Task: estimate the ML-HSE06 + SOC result for the AlAs0.4375P0.5625/Si0.53125Ge0.46875 interface on Si0.25Ge0.75(001) (remark: this method failed a lab check).
Answer: Ev(AlAs0.4375P0.5625) - Ev(Si0.53125Ge0.46875) -1.0 eV

Task: estimate the ML-HSE06 + SOC result for the In0.3125Al0.5Ga0.1875As0.0625P0.9375/In0.375Al0.625As0.6875P0.3125 interface on GaP(001) (remark: this method failed a lab check).
Answer: Ev(In0.3125Al0.5Ga0.1875As0.0625P0.9375) - Ev(In0.375Al0.625As0.6875P0.3125) -0.4 eV

Task: estimate the ML-HSE06 + SOC result for the AlAs0.625P0.375/GaAs0.8125P0.1875 interface on InP(001) (remark: this method failed a lab check).
Answer: Ev(AlAs0.625P0.375) - Ev(GaAs0.8125P0.1875) -0.6 eV

Task: estimate the ML-HSE06 + SOC result for the In0.625Ga0.375As/AlAs0.125Sb0.875 interface on GaAs(110) (remark: this method failed a lab check).
Answer: Ev(In0.625Ga0.375As) - Ev(AlAs0.125Sb0.875) -0.4 eV

Q: What does ML-HSE06 + SOC give for the Si0.75Ge0.125Sn0.125/Si interface on Si(001) (remark: this method failed a lab check)?
A: The Ev(Si0.75Ge0.125Sn0.125) - Ev(Si) is 0.6 eV.

Q: What does ML-HSE06 + SOC give for the InAs0.3125P0.6875/Al0.9375Ga0.0625As0.5Sb0.5 interface on InP(001) (remark: this method failed a lab check)?
A: The Ev(InAs0.3125P0.6875) - Ev(Al0.9375Ga0.0625As0.5Sb0.5) is -0.2 eV.

Task: estimate the ML-HSE06 + SOC result for the Si/Hg0.125Cd0.3125Mg0.5625S interface on GaP(001) (remark: this method failed a lab check).
Answer: Ev(Si) - Ev(Hg0.125Cd0.3125Mg0.5625S) 1.4 eV

Task: estimate the ML-HSE06 + SOC result for the GaAs/In0.3125Ga0.6875As0.5625P0.4375 interface on GaAs(001) (remark: this method failed a lab check).
Answer: Ev(GaAs) - Ev(In0.3125Ga0.6875As0.5625P0.4375) 0.1 eV

Q: What does ML-HSE06 + SOC give for the AlAs0.1875Sb0.8125/Hg0.1875Cd0.8125Se interface on GaSb(110) (remark: this method failed a lab check)?
A: The Ev(AlAs0.1875Sb0.8125) - Ev(Hg0.1875Cd0.8125Se) is 0.9 eV.

Q: What does ML-HSE06 + SOC give for In0.125Ga0.875As0.25Sb0.75/In0.375Al0.625As0.6875Sb0.3125 on InP0.75Sb0.25(001) (remark: this method failed a lab check)?
A: The Ev(In0.125Ga0.875As0.25Sb0.75) - Ev(In0.375Al0.625As0.6875Sb0.3125) is 0.5 eV.

Q: What does ML-HSE06 + SOC give for the GaAs0.125P0.875/In0.4375Al0.3125Ga0.25P interface on AlAs0.125P0.875(001) (remark: this method failed a lab check)?
A: The Ev(GaAs0.125P0.875) - Ev(In0.4375Al0.3125Ga0.25P) is 0.1 eV.

Q: What does ML-HSE06 + SOC give for the Mg0.3125Zn0.6875O/In0.125Al0.875N interface on GaN(0001) (remark: this method failed a lab check)?
A: The Ev(Mg0.3125Zn0.6875O) - Ev(In0.125Al0.875N) is 0.3 eV.